# A fitted model's guesses for materials that may not exist

Within ML-r2SCAN and r2SCAN+rVV10, SiHgTeSe2 (space group P21/c) is found to have a total (electronic + ionic) dielectric constant of 13. tetragonal GdCuOTe (space group P4/nmm, No. 129) was studied in ML-r2SCAN meta-GGA, where its total (electronic + ionic) dielectric constant equals 20. Within ML-r2SCAN and HSE06, monoclinic TmAl3SnO7 (space group C2/c, No. 15) is found to have a total (electronic + ionic) dielectric constant of 12. triclinic Sc15IrW16N48 (space group P1, No. 1) was studied in ML-r2SCAN meta-GGA, where its total (electronic + ionic) dielectric constant equals 26. triclinic Sr3CaIrPdO8 (space group P-1, No. 2) was studied in ML-PBEsol+U, where its total (electronic + ionic) dielectric constant equals 20. Within ML-r2SCAN meta-GGA, monoclinic KGdP4O12 (space group P21, No. 4) is found to have a total (electronic + ionic) dielectric constant of 7. NaCuHf2F11 (space group P-1) was studied in ML-r2SCAN and HSE06, where its total (electronic + ionic) dielectric constant equals 7. Within ML-r2SCAN meta-GGA, monoclinic InAsO4 (space group C2/m, No. 12) is found to have a total (electronic + ionic) dielectric constant of 9. Within ML-r2SCAN and r2SCAN+rVV10, tetragonal SiSb3AtS6 (space group I4/m, No. 87) is found to have a total (electronic + ionic) dielectric constant of 22. Within ML-HSE06 hybrid DFT, LiAg2VO4 (space group Pc) is found to have a total (electronic + ionic) dielectric constant of 9. Within ML-r2SCAN+U and HSE06, Cu3CdMnAsO6 (space group C2) is found to have a total (electronic + ionic) dielectric constant of 12. triclinic Sn2H3CPO3Cl2 (space group P-1, No. 2) was studied in ML-r2SCAN and r2SCAN+rVV10, where its total (electronic + ionic) dielectric constant equals 11. Within ML-r2SCAN meta-GGA, orthorhombic Ca2Ga2S5 (space group Pbca, No. 61) is found to have a total (electronic + ionic) dielectric constant of 12. Within ML-r2SCAN+U and HSE06, monoclinic NaSrCrCl6 (space group P21/c, No. 14) is found to have a total (electronic + ionic) dielectric constant of 7. tetragonal Ga4SiTe4 (space group I-4, No. 82) was studied in ML-HSEsol, where its total (electronic + ionic) dielectric constant equals 12. Within ML-r2SCAN+U and HSE06, TlCo2PaO6 (space group Cmcm) is found to have a total (electronic + ionic) dielectric constant of 15.